Estimates, from a fitted model

For each compound: ML-estimated bandgap [eV]; ML-estimated high-frequency dielectric constant; ML-estimated thermal conductivity [W/(m K)]; ML-estimated bulk modulus [gigapascals]
Na0.2Li1.8Eu1.86Nb3O10 (#139): 1.99, 5.1, 2.0, 130
TaAg2KSe4: 1.99, 5.4, 0.54, 19
Gd0.98Lu0.02NbO4: 4.95, 4.66, 3.3, 160
LaTeF: 1.76, 6.8, 2.5, 71
K3SmP2S8: 3.04, 4.17, 0.9, 21
Ca2.91Sr0.09NaRuO6: 1.44, 4.56, 2.9, 110
Mn5MgN6: 0.98, 11.0, 12, 150
Sn2AlKS6 (#166): 2.53, 4.99, 1.3, 26
Ca8As3I7: 2.58, 4.94, 1.5, 27
LiFeTe2: 0.34, 10.5, 3.1, 29
Cs0.95Rb0.05PbI3: 1.85, 5.1, 0.25, 12
EuSnS3: 1.35, 7.5, 1.2, 53
V2Y2ClO9: 3.16, 3.80, 3.8, 100
LiTmS2: 3.63, 5.1, 3.2, 54
Sr0.2Pb0.8S: 1.19, 11.9, 0.9, 52
YNaTe2: 2.29, 6.5, 2.0, 31
Zn0.97Cd0.03Te (#216): 2.24, 7.3, 7.5, 50
Ti0.3Zr0.7O2: 3.78, 5.1, 3.5, 160
NbYSr2S6: 1.50, 7.1, 1.1, 67
NaBSe2O6: 5.21, 2.98, 2.0, 31
Sc1.92Y0.08Mo3O12: 3.85, 3.33, 3.2, 30
Sn0.8In0.2Te: 0.20, 37.7, 2.0, 37
CrF3O9 (#173): 2.32, 3.03, 1.5, 12
CrSc6CaGeSe8: 0.72, 9.2, 1.5, 71
Cd0.2Gd2.4Cu0.06Ag0.34Te4: 0.92, 10.2, 0.8, 49
AlAs0.66Sb0.34 (F-43m): 1.74, 8.9, 28, 69
CuGa0.9In0.1S2: 2.33, 6.4, 4.4, 90
NaYSe2: 3.23, 5.3, 3.1, 41
LaSbYO4Cl: 2.99, 4.31, 2.0, 76
Tm(CsTe)3: 2.53, 4.32, 0.54, 13
CaPr6SnSe3O9: 2.47, 5.1, 1.8, 100
Ca0.32Sr0.68F2: 10.77, 2.07, 3.7, 72